Neural-network predictions for possibly hypothetical materials (not calculations)

We ran ML-r2SCAN on orthorhombic SrMg4Ge (112) [Cmcm] and found that its tensile surface stress τ averaged over in-plane directions is 0.66 N/m.
When triclinic GeScTe3 (101) [P-1] is calculated with ML-r2SCAN+rVV10, the tensile surface stress τ averaged over in-plane directions is 0.19 N/m.
When monoclinic SrV6FeAs2O21 (011) [P2_1/c] is calculated with ML-r2SCAN+U, the tensile surface stress τ averaged over in-plane directions is 0.36 N/m.
When orthorhombic Hf(SeO4)2 (101) [Pnma] is calculated with ML-r2SCAN, the tensile surface stress τ averaged over in-plane directions is 0.48 N/m.
We ran ML-r2SCAN+U on the (010) surface of CaScGaO4 [Cmcm] and found that its tensile surface stress τ averaged over in-plane directions is 0.47 N/m.
We ran ML-r2SCAN+rVV10 on orthorhombic CsCuBr3 (011) [C222_1] and found that its tensile surface stress τ averaged over in-plane directions is 0.10 N/m.
When orthorhombic SnPdSb2 (010) [Cmcm] is calculated with ML-r2SCAN+rVV10, the tensile surface stress τ averaged over in-plane directions is 0.69 N/m.
When the (110) surface of MgCo4Al8 [I4/mmm] is calculated with ML-r2SCAN, the tensile surface stress τ averaged over in-plane directions is 1.29 N/m.
When the (100) surface of CoTi2S4 [C2/m] is calculated with ML-r2SCAN, the tensile surface stress τ averaged over in-plane directions is -0.51 N/m.
When the (110) surface of Ba3InSe4Br [I4/mcm] is calculated with ML-r2SCAN+rVV10, the tensile surface stress τ averaged over in-plane directions is 0.27 N/m.
When tetragonal HgCd4S5 (100) [I-4] is calculated with ML-r2SCAN, the tensile surface stress τ averaged over in-plane directions is 0.15 N/m.
When the (001) surface of YSb3 [Pmm2] is calculated with ML-r2SCAN+rVV10, the tensile surface stress τ averaged over in-plane directions is 0.61 N/m.